Estimated by a model fitted to DFT

ML-HSE06 run on polar orthorhombic HfO2, complex of an iodine atom occupying an oxygen site and tellurium replacing an oxygen atom finished: fixed-charge binding energy for I_O(-1) + Te_O(0) → I_O–Te_O(-1) = 0.82 eV
ML-HSE06 run on zinc-blende ZnS, B at a site normally held by Zn with Ge occupying one Zn site as its nearest neighbour (remark: shallow levels aren't counted) finished: +3/+1 thermodynamic level (from VBM) = 1.27 eV
ML-predicted HSE06 run on zinc-blende SiGe (space group F-43m), complex of a vacancy on the Si sublattice and C substituting for Ge at nearest-neighbour separation, an ordered alloy finished: fixed-charge binding energy for C_Ge(0) + v_Si(-2) → C_Ge–v_Si(-2) = 0.36 eV
ML-r2SCAN run on LiTaO3, vacancy-assisted I on O sites (with V_O) carrying total charge +1, rhombohedral finished: diffusion barrier = 3.45 eV
ML-estimated HSE06 run on h-BN, complex of C on the B sublattice and one Mg atom in place of a host B atom at nearest-neighbour separation finished: neutral complex dissociation energy = 3.73 eV
estimated HSE06 run on rhombohedral perovskite LaAlO3, Si replacing an O atom beside Be replacing an Al atom finished: stabilization energy of the pair in Be_Al(-1) + Si_O(-1) → Be_Al–Si_O(-2) = 0.36 eV
surrogate r2SCAN run on SiC (space group P63mc), +2 state of the interstitial W atom, 4H finished: activation energy for migration = 2.54 eV
ML-r2SCAN run on Ga2O3 (space group C2/m), In migration by the interstitial mechanism, β-phase, charge +1 finished: kinetic barrier to long-range diffusion = 0.94 eV
ML-estimated HSE06 run on HfZrO4 (space group Pc), Ti_Zr-Y_Zr complex, an ordered alloy finished: binding energy (attraction positive) for Ti_Zr(-1) + Y_Zr(-1) → Ti_Zr–Y_Zr(-2) = -0.11 eV
ML-estimated HSE06 run on zinc-blende GaSb, nearest-neighbor pair of Sc replacing a Ga atom and O in place of one Sb atom finished: complex binding energy, O_Sb(0) + Sc_Ga(0) → O_Sb–Sc_Ga(0) = 0.83 eV
surrogate HSE06 run on wurtzite AlN (space group P63mc), C_N-N_i complex finished: pair binding energy (C_N(+1) + N_i(+1) → C_N–N_i(+2)) = 3.13 eV
ML-HSE06 run on quartz-type GeO2, Si substituting for Ge paired with Li occupying one Ge site at nearest-neighbour distance (remark: shallow levels aren't counted) finished: thermodynamic charge transition level (+1/0) from the valence band = 1.43 eV
ML-predicted HSE06 run on cubic GaAs, one Cd atom in place of a host Ga atom and the Ga monovacancy on neighbouring sites finished: energy gain upon Cd_Ga(-1) + v_Ga(0) + h⁺ → Cd_Ga–v_Ga(0) = 0.84 eV
ML-predicted HSE06 run on bulk 2H-MoS2, nearest-neighbor pair of F substituting for S and Al substituting for Mo finished: association energy for Al_Mo(-2) + F_S(+1) → Al_Mo–F_S(-1) = 1.83 eV
ML-r2SCAN run on Y2O3, -1 state of Cl_i, bixbyite finished: migration barrier = 1.64 eV
ML-estimated HSE06 run on alpha-Al2O3 (space group R-3c), carbon on the oxygen site paired with a Cu_i interstitial finished: binding energy with the Fermi level at the valence band's top = -4.95 eV
ML-estimated r2SCAN run on TiSi2 (space group Fddd), Si-site Re with an adjacent Si vacancy, C54 finished: energy barrier for diffusion (excluding formation) = 2.06 eV
ML-estimated HSE06 run on α-quartz SiO2, Li on the Si sublattice directly beside B occupying one Si site finished: binding energy (positive if they attract) (B_Si(-1) + Li_Si(-2) → B_Si–Li_Si(-3)) = -0.74 eV
estimated HSE06 run on hafnon, HfSiO4, Se on O's site next to Se on O's site (remark: shallow levels aren't counted) finished: +4/+3 thermodynamic level (from VBM) = 0.71 eV
ML-estimated HSE06 run on zinc-blende InP, S substituting P and migrating via a P vacancy with charge -2 finished: kinetic barrier to long-range diffusion = 2.4 eV
ML-predicted HSE06 run on YF3, interstitial Ge atoms with charge +4, orthorhombic finished: migration enthalpy = 2.06 eV
estimated HSE06 run on 3C-GaP, I at a site normally held by P next to the Ti-on-Ga substitution finished: binding energy (positive if they attract) (between neutral defects) = 1.08 eV
ML-HSE06 run on Cu2O (space group Pn-3m), nearest-neighbor pair of a Ni interstitial and an O vacancy finished: binding energy of the +1 complex = 0.54 eV
estimated HSE06 run on diamond-cubic Ge (space group Fd-3m), P at a Ge site paired with S at a Ge site (remark: shallow levels aren't counted) finished: position of the +1/-1 level above the VBM = 0.74 eV
ML-r2SCAN run on In0.5Ga0.5As, with In and Ga in alternate (001) planes (the real alloy is mostly random), Mo_i, q = +4 finished: migration barrier = 1.45 eV
ML-HSE06 run on monoclinic ZrO2 (space group P21/c), Li_Zr-N_O complex (remark: shallow levels aren't counted) finished: transition level above valence band (+2/+1) = 1.68 eV
surrogate HSE06 run on wurtzite ZnO, complex of an extra N atom between lattice sites and the N_O substitutional defect at nearest-neighbour separation (remark: shallow levels aren't counted) finished: ε(+3/+2) above the valence band maximum = 0.24 eV
ML-HSE06 run on InGaZnO4 (space group P2/m), nearest-neighbour configuration of a vacancy on the O sublattice and Be at a site normally held by Ga, an ordered alloy (remark: shallow levels aren't counted) finished: transition level above valence band (+2/+1) = 0.06 eV
surrogate HSE06 run on diamond (C), F interstitial paired with W at a site normally held by C at nearest-neighbour distance finished: binding energy when E_F lies at mid-gap = 2.81 eV
estimated HSE06 run on GaN, interstitial Nb atom in charge state +3, wurtzite finished: migration enthalpy = 1.7 eV
ML-estimated HSE06 run on bulk 2H-WS2, complex of Zr occupying one W site and the Ni interstitial at nearest-neighbour separation finished: binding energy for all-neutral constituents = 1.45 eV
estimated HSE06 run on rock-salt MgO, nearest-neighbor pair of a P_Mg substitution and hafnium at a magnesium site (remark: shallow levels aren't counted) finished: transition level above valence band (+1/0) = 5.28 eV